Task: estimate the ML-DFT (r2SCAN) result for a film of Ti3Y on a-HfO2 (remark: a learned potential made the glass).
Answer: unrelaxed interfacial separation energy per unit area 4.0 J/m²

Task: estimate the ML-r2SCAN+rVV10 with HSE06 band edges result for lanthanum tristannide (110)/gallium fluoride (10-14) (remark: this method failed a lab check).
Answer: n-type Schottky barrier height 1.2 eV

Task: estimate the ML-DFT (r2SCAN) result for W56B34Hf10 glass (remark: a learned potential made the glass).
Answer: energy of formation 0.0 eV/atom

Task: estimate the ML-HSE06, on the structure from r2SCAN+U result for As2CoO4 [P4_2/mbc, tetragonal].
Answer: electronic dielectric constant 3.8

Q: What does ML-hybrid DFT (HSE06) give for the (010) facet of Ce2O6W [Pmn2_1, orthorhombic] (from the bulk band edges)?
A: The ionization potential is 5.1 eV.

Task: estimate the ML-DFT (r2SCAN) result for the (110) surface of CoOs3Te8 [Pbcn].
Answer: surface formation energy 0.9 J/m²

Q: What does an ML model of a learned potential give for amorphous As98Al2 oxynitride with 33% N?
A: The density is 4.0 g cm⁻³.

Q: What does ML-DFT (r2SCAN) give for Y2Pd3PtAl4 [P-4m2]?
A: The formation energy is -1.0 eV/atom.

Q: What does ML-r2SCAN+rVV10 give for Ag3AlBi3Sc [Pmm2, orthorhombic]?
A: The formation energy is -0.1 eV/atom.

Task: estimate the ML-DFT (r2SCAN) result for the (001) surface of MgZr3Mn4GaC3 [C2/m].
Answer: surface formation energy 1.5 J/m²

Task: estimate the ML-DFT (r2SCAN) result for the (11-1) surface of Li4Mn3Cu2Si3S12 [Cm] (from the bulk band edges).
Answer: ionization potential 5.2 eV

Task: estimate the ML-r2SCAN+U result for Al2MnNb6O24V2 [R-3, rhombohedral].
Answer: formation energy -2.8 eV/atom

Q: What does ML-r2SCAN with HSE06 band edges give for CuSe2 on c-BN(110) (remark: this method failed a lab check)?
A: The n-type Schottky barrier height is 3.0 eV.

Task: estimate the ML-r2SCAN+rVV10 with HSE06 band edges result for BaMg2Bi2(0001)/barium orthoplumbate (110), coincidence cell 2.
Answer: valence band discontinuity ΔE_v (positive if higher in BaMg2Bi2) 2.4 eV

Task: estimate the ML-hybrid DFT (HSE06) result for amorphous Ge49As13Te38 (remark: a learned potential made the glass).
Answer: estimated E_gap (excl. tail states) 1.3 eV

Task: estimate the ML-r2SCAN+rVV10 result for HgO7P2Pd [C2/c, monoclinic].
Answer: average lattice thermal conductivity κ_L at room temperature without isotope scattering (Boltzmann transport equation, r2SCAN) 1.6 W/mK